Estimated by a model fitted to DFT

Q: What does ML-predicted r2SCAN+rVV10 give for orthorhombic W2C (101) on a cubic NiMnSb (111) substrate?
A: The separation work is 4.07 J m-2.

Q: What does ML-predicted r2SCAN+rVV10 give for cubic Pt (111) on an orthorhombic RuP2 (010) substrate (remark: this method failed a lab check: work of separation)?
A: The separation work is 3.56 J m-2.

Task: estimate the ML-predicted r2SCAN+rVV10 result for Pm-3m ZrRh3(110) on P4/nmm LaCuOS(001) (remark: this method failed a lab check: work of separation).
Answer: separation work 2.77 J m-2

Task: estimate the ML-predicted r2SCAN+rVV10 result for Fm-3m SrCl2(110) on Pm-3m BaZrO3(110).
Answer: separation work 0.82 J m-2

Task: estimate the ML-predicted r2SCAN+rVV10 result for orthorhombic Bi2Al4O9 (100) on a rhombohedral SrCN2 (01-12) substrate.
Answer: separation work 0.48 J m-2

Q: What does ML-predicted r2SCAN+rVV10 give for P-6m2 MoC(10-10) on F-43m YPtSb(100) (remark: this method failed a lab check: work of separation)?
A: The separation work is 2.6 J m-2.

Q: What does ML-predicted r2SCAN+rVV10 give for cubic YP (100) on a rhombohedral PtCoO2 (0001) substrate?
A: The separation work is 4.06 J m-2.

Task: estimate the ML-predicted r2SCAN+rVV10 result for hexagonal NbGe2 (0001) on an orthorhombic Cu3Al (100) substrate.
Answer: separation work 2.97 J m-2

Task: estimate the ML-predicted r2SCAN+rVV10 result for cubic LuS (100) on an orthorhombic PtO2 (010) substrate (remark: this method failed a lab check: work of separation).
Answer: separation work 5.03 J m-2

Q: What does ML-predicted r2SCAN+rVV10 give for R3m MoS2(0001) on R-3 ZnPdF6(0001)?
A: The separation work is 0.42 J m-2.

Task: estimate the ML-predicted r2SCAN+rVV10 result for rhombohedral CsICl2 (10-11) on a hexagonal CdS (10-10) substrate.
Answer: separation work 0.49 J m-2

Task: estimate the ML-predicted r2SCAN+rVV10 result for tetragonal IrO2 (100) on a tetragonal ZnGeAs2 (110) substrate (remark: this method failed a lab check: work of separation).
Answer: separation work 1.91 J m-2

Task: estimate the ML-predicted r2SCAN+rVV10 result for hexagonal Co (10-10) on an orthorhombic Cu2HgSiSe4 (110) substrate (remark: this method failed a lab check: work of separation).
Answer: separation work 1.58 J m-2

Q: What does ML-predicted r2SCAN+rVV10 give for P-6m2 WC(10-10) on F-43m HoNiSb(110) (remark: this method failed a lab check: work of separation)?
A: The separation work is 2.91 J m-2.

Q: What does ML-predicted r2SCAN+rVV10 give for orthorhombic Y3Ge4 (001) on an orthorhombic CdP2 (100) substrate (remark: this method failed a lab check: work of separation)?
A: The separation work is 1.42 J m-2.

Q: What does ML-predicted r2SCAN+rVV10 give for orthorhombic Mg2PN3 (100) on an orthorhombic RuAl2 (111) substrate?
A: The separation work is 1.74 J m-2.

Task: estimate the ML-predicted r2SCAN+rVV10 result for a Li (110)/TiN (001) (rock salt structure) stack (remark: this method has passed no lab check, and failed one on pairs that react).
Answer: ideal work of separation (W_sep) 1.48 J m-2

Q: What does ML-predicted r2SCAN+rVV10 give for hexagonal AgCoO2 (10-10) on a cubic MgO (100) substrate?
A: The separation work is 0.87 J m-2.

Task: estimate the ML-predicted r2SCAN+rVV10 result for Fm-3m Rb2TeCl6(100) on Fm-3m MgS(100).
Answer: separation work 0.19 J m-2

Q: What does ML-predicted r2SCAN+rVV10 give for hexagonal WC (10-10) on an orthorhombic ZnAs (001) substrate (remark: this method failed a lab check: work of separation)?
A: The separation work is 1.63 J m-2.

Task: estimate the ML-predicted r2SCAN+rVV10 result for tetragonal BaMoO4 (112) on a rhombohedral Ge4As2Te7 (0001) substrate.
Answer: separation work 0.41 J m-2

Task: estimate the ML-predicted r2SCAN+rVV10 result for Pm-3m ZrRh3(100) on P-421m BaTe3(001) (remark: this method failed a lab check: work of separation).
Answer: separation work 2.76 J m-2

Q: What does ML-predicted r2SCAN+rVV10 give for hexagonal SrPd5 (0001) on a hexagonal Er (0001) substrate?
A: The separation work is 4.61 J m-2.

Task: estimate the ML-predicted r2SCAN+rVV10 result for Pm-3n W(111) on Fm-3m Co(100).
Answer: separation work 5.02 J m-2